Learned estimates of DFT results.

Formula	Symmetry	System	Method	Remark	Result
rhombohedral Ti$_{2}$SrCaO$_{6}$	R3, no. 146	interstitial H atom	an ML model of the study of a defect (r²SCAN, against HSE06's band edges)	further charges may be stable	defect formation energy (DFE) with E$_{F}$ at the center of the band gap, under defect-favoring growth conditions 0.3 eV
monoclinic Sn$_{2}$Sr$_{3}$As$_{4}$	C2/c, no. 15	substitutional S impurity at the As site, under the most favorable growth conditions for the defect	ML-r²SCAN+rVV10 with HSE06 band edges	further charges may be stable	formation energy (E$_{F}$ = E$_{g}$/2) 0.9 eV
orthorhombic MnBa$_{2}$Te$_{3}$	Pnma, no. 62	Mn vacancy, under the most favorable growth conditions for the defect	ML-r²SCAN with HSE06 band edges	further charges may be stable	formation energy (E$_{F}$ = E$_{g}$/2) 0.5 eV
HgCdTe2	P3m1	Mn on Cd's site, in the growth that favours it most	ML-r²SCAN+rVV10 with HSE06 band edges	further charges may be stable	formation energy (E$_{F}$ = E$_{g}$/2) 0.0 eV
monoclinic C$_{12}$H$_{6}$O$_{4}$S$_{4}$	P2$_{1}$/c, no. 14	H self-interstitial, under the most favorable growth conditions for the defect	ML-r²SCAN with HSE06 band edges	further charges may be stable	formation energy (E$_{F}$ = E$_{g}$/2) 1.2 eV
monoclinic P$_{3}$N$_{5}$	C2/c, no. 15	interstitial Br atom, under the most favorable growth conditions for the defect	ML-r²SCAN with HSE06 band edges	further charges may be stable	formation energy (E$_{F}$ = E$_{g}$/2) 4.7 eV
monoclinic Sc$_{2}$Si$_{2}$O$_{7}$	C2/m, no. 12	interstitial H atom	an ML model of the study of a defect (r²SCAN, against HSE06's band edges)	further charges may be stable	defect formation energy (DFE) with E$_{F}$ at the center of the band gap, under defect-favoring growth conditions 1.0 eV
cubic ordered In$_{1.5}$Ga$_{0.5}$O$_{3}$	Ia$\bar{3}$, no. 206	interstitial H atom	an ML model of the study of a defect (r²SCAN, against HSE06's band edges, with one trapped carrier's self-interaction removed)	further charges may be stable	defect formation energy (DFE) with E$_{F}$ at the center of the band gap, under defect-favoring growth conditions -0.4 eV